Estimates, from a fitted model

For each compound: ML-estimated forbidden gap [eV]; ML-estimated formation enthalpy [eV/atom]
Bi$_{0.96}$Y$_{0.04}$ScO$_{3}$ = 3.05 -2.57
Sr$_{0.08}$Ca$_{0.92}$IrO$_{3}$ = 0.25 -1.94
GaCrTeO$_{6}$ = 3.02 -1.83
Cd0.05Ca0.95O = 6.30 -3.19
Zn$_{0.72}$Sr$_{0.28}$TeO$_{4}$ = 3.27 -1.56
GeC [P6$_{3}$mc] = 2.80 0.12
CsAgHfS$_{3}$ = 2.01 -1.38
KYSnSe4 = 1.86 -1.30